Approximate values from a learned model for known or invented materials

Task: estimate the ML-r²SCAN result for Nb₃₁Mg₁₆SbO₉₆ (P1).
Answer: high-frequency dielectric constant ε_∞ (r2SCAN) 4.61

Q: What does ML-r²SCAN give for K6ZrZn3Ge4Te15 (Imm2)?
A: The high-frequency dielectric constant ε_∞ (r2SCAN) is 7.24.

Task: estimate the ML-r²SCAN result for GaSi₂SbSe₃S₅ (I-4).
Answer: high-frequency dielectric constant ε_∞ (r2SCAN) 5.89

Task: estimate the ML-HSE06, on the structure from r²SCAN result for Hf6Sn7O26 (P21).
Answer: ion-clamped dielectric constant from the HSE06 hybrid functional 4.00

Q: What does ML-r²SCAN and r²SCAN+rVV10 give for Hg₄In₆Zn₂Se₉S₆ (Cmcm)?
A: The ion-clamped dielectric constant is 7.71.

Q: What does ML-r²SCAN give for KBa3NbSiO8 (P21/c)?
A: The high-frequency dielectric constant ε_∞ (r2SCAN) is 3.47.

Task: estimate the ML-r²SCANh result for PaY₂Li₂S₆ (C2/m).
Answer: ion-clamped dielectric constant 5.10

Task: estimate the ML-HSE result for AuCu₂V₂O₁₁ (P-1).
Answer: ion-clamped dielectric constant 5.34

Task: estimate the ML-HSE result for ordered MgTe₀.₇₅Se₀.₂₅ (R3m).
Answer: ion-clamped dielectric constant 4.80

Task: estimate the ML-HSE06, on the structure from r²SCAN+rVV10 result for Cd2B6O11 (P-1).
Answer: ion-clamped dielectric constant from the HSE06 hybrid functional 2.90

Task: estimate the ML-r²SCAN result for C8H6CaO5 (P21/c).
Answer: ion-clamped dielectric constant 2.84

Task: estimate the ML-r²SCANh result for RaSi₇P₁₀ (R-3).
Answer: ion-clamped dielectric constant 9.3

Q: What does ML-r²SCAN give for PS₃F (Pc)?
A: The ion-clamped dielectric constant is 3.78.

Q: What does ML-r²SCAN give for triclinic CaSi₂O₅?
A: The ion-clamped dielectric constant is 3.04.

Task: estimate the ML-r²SCAN+rVV10 and HSE06 result for Mn₃Cs₄Fr₂Se₆ (P2₁).
Answer: ion-clamped dielectric constant 4.06

Q: What does ML-HSE give for ZnGa2P2S (P1)?
A: The ion-clamped dielectric constant is 7.60.